A fitted model's guesses.

amorphous SiO₂–HfO₂ dielectric stack incorporating a layer of Ta–Mo–O with cation fractions of 75% Ta and 25% Mo by ML-r²SCAN (remark: a learned potential made the glass; this method failed a lab check; the HfO2 is largely crystalline) → threshold shift -0.286 V
amorphous SiO₂–HfO₂ dielectric stack incorporating a layer of Be–Ra–O with cation fractions of 75% Be and 25% Ra by ML-r²SCAN (remark: a learned potential made the glass; this method failed a lab check; the HfO2 is largely crystalline) → threshold shift -0.353 V
amorphous SiO2/HfO2 with an oxide layer of 50% Ce and 50% Sc, at 3.6×10¹⁴ cations/cm² by ML-r²SCAN (remark: a learned potential made the glass; this method failed a lab check; the HfO2 is largely crystalline) → threshold shift -0.382 V
amorphous SiO₂–HfO₂ dielectric stack incorporating a layer of Pm–Pb–O with cation fractions of 75% Pm and 25% Pb by ML-r²SCAN (remark: a learned potential made the glass; this method failed a lab check; the HfO2 is largely crystalline) → threshold shift -0.669 V
amorphous SiO₂–HfO₂ dielectric stack incorporating a layer of V–Ag–O with cation fractions of 75% V and 25% Ag by ML-r²SCAN (remark: a learned potential made the glass; this method failed a lab check; the HfO2 is largely crystalline) → threshold shift -0.426 V
amorphous SiO2/HfO2 with an oxide layer of 75% Ca and 25% La by ML-r²SCAN (remark: a learned potential made the glass; this method failed a lab check; the HfO2 is largely crystalline) → threshold shift -0.832 V
a-SiO₂/a-HfO₂ interface with B–Dy oxide interlayer (cation ratio 50:50, total cation dose 3.6×10¹⁴ cm⁻²) by ML-r²SCAN (remark: a learned potential made the glass; this method failed a lab check; the HfO2 is largely crystalline) → threshold shift -0.261 V
amorphous SiO₂–HfO₂ dielectric stack incorporating a layer of Cs–Zr–O with cation fractions of 75% Cs and 25% Zr by ML-r²SCAN (remark: a learned potential made the glass; this method failed a lab check; the HfO2 is largely crystalline) → threshold shift -1.700 V
amorphous SiO₂–HfO₂ dielectric stack incorporating a layer of In–Ag–O with cation fractions of 75% In and 25% Ag by ML-r²SCAN (remark: a learned potential made the glass; this method failed a lab check; the HfO2 is largely crystalline) → threshold shift -0.479 V
amorphous SiO₂–HfO₂ dielectric stack incorporating a layer of Rb–Y–O with cation fractions of 50% Rb and 50% Y by ML-r²SCAN (remark: a learned potential made the glass; this method failed a lab check; the HfO2 is largely crystalline) → threshold shift -1.264 V
amorphous SiO2/HfO2 with an oxide layer of 75% Ho and 25% Yb by ML-r²SCAN (remark: a learned potential made the glass; this method failed a lab check; the HfO2 is largely crystalline) → threshold shift -0.337 V
amorphous SiO2/HfO2 with an oxide layer of 75% Ta and 25% La by ML-r²SCAN (remark: a learned potential made the glass; this method failed a lab check; the HfO2 is largely crystalline) → threshold shift -0.264 V
amorphous SiO2/HfO2 with an oxide layer of Ho by ML-r²SCAN (remark: a learned potential made the glass; this method failed a lab check; the HfO2 is largely crystalline) → threshold shift -0.340 V
amorphous SiO₂–HfO₂ dielectric stack incorporating a layer of Ba–Ga–O with cation fractions of 50% Ba and 50% Ga by ML-r²SCAN (remark: a learned potential made the glass; this method failed a lab check; the HfO2 is largely crystalline) → threshold shift -0.747 V
amorphous SiO₂–HfO₂ dielectric stack incorporating a layer of Be–Nb–O with cation fractions of 75% Be and 25% Nb by ML-r²SCAN (remark: a learned potential made the glass; this method failed a lab check; the HfO2 is largely crystalline) → threshold shift 0.086 V
amorphous SiO₂–HfO₂ dielectric stack incorporating a layer of Bi–Ta–O with cation fractions of 75% Bi and 25% Ta by ML-r²SCAN (remark: a learned potential made the glass; this method failed a lab check; the HfO2 is largely crystalline) → threshold shift -0.592 V
amorphous SiO₂–HfO₂ dielectric stack incorporating a layer of Zr–Po–O with cation fractions of 75% Zr and 25% Po by ML-r²SCAN (remark: a learned potential made the glass; this method failed a lab check; the HfO2 is largely crystalline) → threshold shift -0.532 V
amorphous SiO₂–HfO₂ dielectric stack incorporating a layer of Po–Ta–O with cation fractions of 50% Po and 50% Ta by ML-r²SCAN (remark: a learned potential made the glass; this method failed a lab check; the HfO2 is largely crystalline) → threshold shift -0.803 V
amorphous SiO2/HfO2 with an oxide layer of 50% Hg and 50% Nb by ML-r²SCAN (remark: a learned potential made the glass; this method failed a lab check; the HfO2 is largely crystalline) → threshold shift -0.589 V
amorphous SiO₂–HfO₂ dielectric stack incorporating a layer of Th–Ca–O with cation fractions of 75% Th and 25% Ca by ML-r²SCAN (remark: a learned potential made the glass; this method failed a lab check; the HfO2 is largely crystalline) → threshold shift -0.536 V
SiO₂/HfO₂ (amorphous, dipole layer: Be oxide) by ML-r²SCAN (remark: a learned potential made the glass; this method failed a lab check; the HfO2 is largely crystalline) → threshold shift 0.054 V
amorphous SiO₂–HfO₂ dielectric stack incorporating a layer of Rb–Yb–O with cation fractions of 50% Rb and 50% Yb by ML-r²SCAN (remark: a learned potential made the glass; this method failed a lab check; the HfO2 is largely crystalline) → threshold shift -1.212 V
amorphous SiO2/HfO2 with an oxide layer of 75% Li and 25% Sc by ML-r²SCAN (remark: a learned potential made the glass; this method failed a lab check; the HfO2 is largely crystalline) → threshold shift -0.715 V
amorphous SiO₂–HfO₂ dielectric stack incorporating a layer of Ba–Ga–O with cation fractions of 75% Ba and 25% Ga by ML-r²SCAN (remark: a learned potential made the glass; this method failed a lab check; the HfO2 is largely crystalline) → threshold shift -1.064 V
amorphous SiO₂–HfO₂ dielectric stack incorporating a layer of Mo–Tc–O with cation fractions of 75% Mo and 25% Tc by ML-r²SCAN (remark: a learned potential made the glass; this method failed a lab check; the HfO2 is largely crystalline) → threshold shift -0.226 V
amorphous SiO2/HfO2 with an oxide layer of 75% B and 25% Ca by ML-r²SCAN (remark: a learned potential made the glass; this method failed a lab check; the HfO2 is largely crystalline) → threshold shift -0.463 V
SiO₂/HfO₂ (amorphous, dipole layer: In oxide) by ML-r²SCAN (remark: a learned potential made the glass; this method failed a lab check; the HfO2 is largely crystalline) → threshold shift -0.168 V
amorphous SiO₂–HfO₂ dielectric stack incorporating a layer of Zr–Sc–O with cation fractions of 75% Zr and 25% Sc by ML-r²SCAN (remark: a learned potential made the glass; this method failed a lab check; the HfO2 is largely crystalline) → threshold shift -0.087 V
amorphous SiO2/HfO2 with an oxide layer of 75% Y and 25% Nb by ML-r²SCAN (remark: a learned potential made the glass; this method failed a lab check; the HfO2 is largely crystalline) → threshold shift -0.284 V
amorphous SiO₂–HfO₂ dielectric stack incorporating a layer of Sn–Gd–O with cation fractions of 75% Sn and 25% Gd by ML-r²SCAN (remark: a learned potential made the glass; this method failed a lab check; the HfO2 is largely crystalline) → threshold shift -0.120 V
amorphous SiO₂–HfO₂ dielectric stack incorporating a layer of B–W–O with cation fractions of 50% B and 50% W by ML-r²SCAN (remark: a learned potential made the glass; this method failed a lab check; the HfO2 is largely crystalline) → threshold shift -0.211 V
amorphous SiO2/HfO2 with an oxide layer of 50% Sr and 50% Pb by ML-r²SCAN (remark: a learned potential made the glass; this method failed a lab check; the HfO2 is largely crystalline) → threshold shift -1.082 V